Machine-learning estimates, not calculations

Calculations on niobium hopping between interstitial positions in cuprite cuprous oxide (space group Pn-3m) (q = +5) with ML-r²SCAN yield a migration barrier of 1.23 eV. With surrogate HSE, we obtain for I on N's site next to Re on B's site in BN (space group F-43m) a binding energy (energy released on pairing) for neutral pair from neutral constituents of 2.89 eV. With surrogate HSE, we obtain for Ga on Ce's site next to Mo on Ce's site in ceria (CeO2) (space group Fm-3m) a binding energy (energy released on pairing) for Ga_Ce⁻ + Mo_Ce⁺ ⇌ (Ga_Ce-Mo_Ce)⁰ of 0.45 eV. Calculations on a Ni_i-Y_W pair in 2H-tungsten disulfide with ML-predicted HSE yield a binding energy (energy released on pairing) for EF at the CBM of 0.44 eV. Calculations on a V_Si-Sn_Si pair in alpha-quartz silica with ML-predicted HSE (remark: shallow levels aren't counted) yield an ε(0/−) − Ev of 3.19 eV. Calculations on a Co_i-V_O pair in rutile titanium dioxide (space group P4_2/mnm) with ML-estimated HSE yield a binding energy (energy released on pairing) for EF at midgap of 0.11 eV. Calculations on a Cu_i-Ga_O pair in hexagonal lanthanum oxide (space group P-3m1) with ML-HSE yield a binding energy (energy released on pairing) for Ga_O⁺ + Cu_i⁺ ⇌ (Ga_O-Cu_i)²⁺ of 0.57 eV. Calculations on the complex formed by the vanadium interstitial and a nitrogen interstitial in 2H-aluminum nitride with surrogate HSE yield a binding energy (energy released on pairing) for N_i⁻ + vanadium_i²⁺ ⇌ (N_i-vanadium_i)⁺ of 2.88 eV. Calculations on C on O's site next to Sr on Zr's site in HfZrO4 (space group Pc) (an ordered alloy) with surrogate HSE yield a binding energy (energy released on pairing) for EF at midgap of 2.05 eV. Calculations on Ni migration by the vacancy mechanism in SiC (space group P63mc) (4H, on Si's site, paired with a vacancy of Si, charge +1) with ML-estimated HSE yield a migration barrier of 4.44 eV. Calculations on a W_Al-Be_Al pair in sapphire (alumina) with ML-estimated HSE yield a binding energy (energy released on pairing) for EF at midgap of 0.65 eV. With ML-HSE, we obtain for W on Zn's site next to a vacancy of Zn in zinc-blende ZnSe (space group F-43m) a binding energy (energy released on pairing) for neutral pair from neutral constituents of 3 eV. Calculations on a V_O-W_Si pair in hafnon (hafnium silicate) with estimated HSE (remark: shallow levels aren't counted) yield an ε(0/−) − Ev of 5.42 eV. Calculations on a Li_i-Mn_Ge pair in α-quartz germanium dioxide with ML-estimated HSE yield a binding energy (energy released on pairing) for Mn_Ge⁻ + Li_i⁺ ⇌ (Mn_Ge-Li_i)⁰ of 1.26 eV. Calculations on Re migration by the interstitial mechanism in ZrO2 (space group P42/nmc) (tetragonal, charge +2) with estimated r²SCAN yield a migration barrier of 2.2 eV. Calculations on a Si_Zn-P_Zn pair in zinc-blende ZnS with estimated HSE yield a binding energy (energy released on pairing) for P_Zn⁻ + Si_Zn²⁺ ⇌ (P_Zn-Si_Zn)⁺ of 1.34 eV.